# Neural-network predictions for real and hypothetical materials (not first-principles results)

Task: estimate the ML-r2SCAN+U result for Cu2TiCrO4 (P-3m1) (at 300 K).
Answer: median free path (heat carriers) 108 nm

Task: estimate the ML-r2SCAN result for Ca2Mg9Zn4Te2Ru (P-62m).
Answer: highest plasma frequency 3.76 eV

Task: estimate the ML-r2SCAN+rVV10 shifted to the HSE06 gap result for K2Rb2BeSb2 (R-3m).
Answer: efficiency of an ideal solar cell 0.5 μm thick by direct absorption 13.8 %

Task: estimate the ML-r2SCAN result for Sr2Fe3AgSn4 (P-4m2).
Answer: reflectance (633 nm) 50.7 %

Task: estimate the ML-r2SCAN+rVV10 result for C24H20S2N4 (P-1).
Answer: distance to the next conduction band 0.09 eV

Task: estimate the ML-r2SCAN result for A-type Sm2O3.
Answer: hole polaron mass 2.77 m_e

Q: What does ML-r2SCAN give for ZnInCo2 (P-1)?
A: The Young's modulus is 123 GPa.

Task: estimate the ML-r2SCAN+rVV10 result for Cu2GeTeSe2 (Imm2).
Answer: Young's modulus 74 GPa

Q: What does ML-HSE06 give for NaSiN2H (P-1)?
A: The predicted least direct gap is 4.92 eV.

Task: estimate the ML-r2SCAN result for Fe2AgO (P4/mmm).
Answer: lowest plasma frequency 2.68 eV

Task: estimate the ML-r2SCAN+U+rVV10 result for Ba3Cr2NiPbO12 (P-3).
Answer: gap slope with pressure -30 meV/GPa

Q: What does ML-r2SCAN+rVV10 give for CaIr2Bi (R3m)?
A: The permittivity at 633 nm (ε1) is 1.6.

Task: estimate the ML-r2SCAN result for La3In2Al4 (C2/m).
Answer: Young's modulus 111 GPa

Task: estimate the ML-r2SCAN result for Cu5Si5Ni4Ir6 (Cmcm).
Answer: largest spin moment within a sphere 0.41 μB

Q: What does ML-r2SCAN give for FeIr5PdPt2 (P3m1)?
A: The cohesive energy with spin-orbit coupling is 5.68 eV/atom.

Task: estimate the ML-r2SCAN result for Sr2CoAs6Ir3Rh7 (Cmc21).
Answer: interband ε2 (3 eV) 13.5

Q: What does ML-r2SCAN give for Ni2W2CN3 (P63/mmc)?
A: The log moment slope with log volume is 1.60.

Task: estimate the ML-r2SCAN result for Nb2Mn3Ni (P63/mmc).
Answer: cohesive energy 4.68 eV/atom

Task: estimate the ML-r2SCAN result for MgInBS4 (Imma).
Answer: longitudinal sound speed 6.23 km/s

Task: estimate the ML-r2SCAN result for Cs3Ra5Na2As5 (C2/m).
Answer: r2SCAN gap without the coupling 0.79 eV

Q: What does ML-r2SCAN give for Mg3BiAs2P (C2/m)?
A: The mean longitudinal polar phonon is 25.4 meV.

Task: estimate the ML-r2SCAN result for NiGe4 (P4/mmm).
Answer: Debye temperature 316 K

Q: What does ML-r2SCAN+U give for Mg2Mn3O8 (P63mc)?
A: The largest longitudinal e is 0.32 C/m².

Task: estimate the ML-r2SCAN result for Y3Ag2Te4 (C2/m).
Answer: permittivity at 633 nm (ε2) 4.5

Task: estimate the ML-r2SCAN+rVV10 result for Fm-3m Ag(111) on Pm-3m LaPb3(111), fit 2.
Answer: contact potential 0.82 eV

Task: estimate the ML-r2SCAN result for BRh4BaMg2 (P4/mmm).
Answer: elastic constant (C66) 46.6 GPa

Task: estimate the ML-r2SCAN result for BaLaPd8Zn2 (P6/mmm).
Answer: highest plasma frequency 4.01 eV

Task: estimate the ML-r2SCAN result for MgZr5Ni6 (Immm).
Answer: volume 16.0 Å³/atom

Q: What does ML-r2SCAN give for Rb2CdSiO4 (C2221)?
A: The elastic constant (C44) is 18.7 GPa.

Task: estimate the ML-r2SCAN result for Y3HgIrO4 (Pm-3m).
Answer: Debye temperature 346 K

Q: What does ML-r2SCAN give for Ba2Si2Ag2TeF18 (Cm)?
A: The formation energy with spin-orbit coupling is -3.05 eV/atom.

Task: estimate the ML-r2SCAN result for CuV3O6 (R3).
Answer: largest atomic moment 1.31 μB